Calculated results with some random noise added

Formula	Symmetry	System	Method	Remark	Result
monoclinic hafnium oxide	-	diffusion of interstitial In, q=+3	approximate r²SCAN	-	migration energy in the (-1 0 2) plane 2.46 eV
3C-silicon carbide	-	diffusion of the N_Si-V_Si complex, q=+1, unpaired electrons: 2	approximate r²SCAN	In r2SCAN a form with the empty site further from the guest, or the host further rearranged, lies up to 0.4 eV below the lowest compact form; In r2SCAN the search met a form with two or more host atoms on other elements' sites, 6.0 eV under the path's top; The r2SCAN search in 128 sites also met a path whose top is at only about 4.5 eV	E_mig for 3D diffusion 5.34 eV
fluorite-type calcium fluoride	-	diffusion of interstitial Au, q=-1	approximate HSE	In r2SCAN a form with the displaced host atom further from the guest, or the host further rearranged, lies up to 0.6 eV below the lowest compact form; The lowest form's or the saddle's largest moves, in the smaller cell and then in HSE06, add up to over 0.8 Å, so HSE06's value is less sure	migration energy in the (1 1 1) plane 0.49 eV
β-silicon nitride	-	diffusion of interstitial H, q=+1	approximate HSE	-	migration energy barrier along the [0 0 1] direction 0.62 eV
Si	Fd-3m	Zn migration by the interstitial mechanism, diamond-cubic, charge +2	approximate r²SCAN	-	E_mig for 3D diffusion 0.31 eV
HfSiO4	I41/amd	Ru migration by the interstitial mechanism, zircon-type, charge +1, unpaired electrons: 1	approximate r²SCAN	If the spin changes on the way, to 3 unpaired electrons, the barrier in r2SCAN could be as low as 1.05 eV; If the spin changes on the way, to 3 unpaired electrons, the barrier in HSE06 could be as low as 1.08 eV	migration energy barrier along the [0 0 1] direction 0.87 eV
Au (gold)	-	diffusion of the Ru_Au-V_Au complex	approximate r²SCAN	-	E_mig for 3D diffusion 0.87 eV
ZnSe	F-43m	Cr migration by the interstitial mechanism, zinc-blende, charge +1, unpaired electrons: 5	approximate r²SCAN	-	E_mig for 3D diffusion 0.39 eV
zinc-blende ZnS	-	diffusion of interstitial Hf, q=+2	approximate r²SCAN	-	E_mig for 3D diffusion 0.53 eV
BN	P63/mmc	Be migration by the interstitial mechanism, hexagonal, charge +2	approximate r²SCAN	-	migration energy in the (0 0 1) plane 0.12 eV
ZnO	P63mc	Ar migration by the interstitial mechanism, wurtzite, charge 0	approximate r²SCAN	-	migration energy in the (0 0 1) plane 1.16 eV
Ga2O3	C2/m	H migration by the interstitial mechanism, β-phase, charge +1	approximate HSE	-	migration energy barrier along the [0 1 0] direction 0.53 eV